# Output of a DFT surrogate (not calculations)

Formula & Functional & Remark & φBn [eV] \\
\hline
ScGe2(021) deposited on MgI2(01-11) & ML-r2SCAN+rVV10 with HSE06 band edges & this method failed a lab check & 2.2 \\
PdAs2(100) deposited on TiO2(101) (I41/amd) & ML-r2SCAN+rVV10 with HSE06 band edges & this method failed a lab check & 0.2 \\
Fm-3m Al(111) on Ibam SiSe2(100) & ML-r2SCAN+rVV10 with HSE06 band edges & this method failed a lab check & 0.4 \\
Mo(110) deposited on LiF(100) & ML-r2SCAN+rVV10 with HSE06 band edges & this method failed a lab check & 5.5 \\
Nb5Se4(100) deposited on Sr3SiO(100) & ML-r2SCAN+rVV10 with HSE06 band edges & this method failed a lab check & 0.8 \\
LuS(100) deposited on Ba3P14(010) & ML-r2SCAN+rVV10 with HSE06 band edges & this method failed a lab check & 0.7 \\
NbIr3(100) deposited on GaP(100), fit 2 & ML-r2SCAN+rVV10 with HSE06 band edges & this method failed a lab check & 1.5 \\
Pt(100) deposited on ZnIn2Te4(100) & ML-r2SCAN+rVV10 with HSE06 band edges & this method failed a lab check & 1.1 \\
NbAs(001) deposited on Fe3Al2Si3(001) & ML-r2SCAN+rVV10 with HSE06 band edges & this method failed a lab check & 0.8 \\
Fm-3m TiN(100) on F-43m BAs(110) & ML-r2SCAN+rVV10 with HSE06 band edges & this method failed a lab check & 1.3 \\
AuZn(100) deposited on rhombohedral Al2O3(01-12) & ML-r2SCAN+rVV10 with HSE06 band edges & this method failed a lab check & 3.6 \\
Im-3m K(111) on R3m BaTiO3(11-20) & ML-r2SCAN+rVV10 with HSE06 band edges & this method failed a lab check & 0.2 \\
V3Sb(110) deposited on ferroelectric orthorhombic ZrO2(100) & ML-r2SCAN+rVV10 with HSE06 band edges & this method failed a lab check & 1.2 \\
Nb4O5(100) deposited on Ag2ZnSiS4(010) & ML-r2SCAN+rVV10 with HSE06 band edges & this method failed a lab check & 1.2 \\
Fm-3m HfN(100) on R-3m Bi2GeTe4(0001) & ML-r2SCAN+rVV10 with HSE06 band edges & this method failed a lab check & -0.6 \\
P213 CoSi(110) on Pm-3m BaZrO3(100) & ML-r2SCAN+rVV10 with HSE06 band edges & this method failed a lab check & 1.4 \\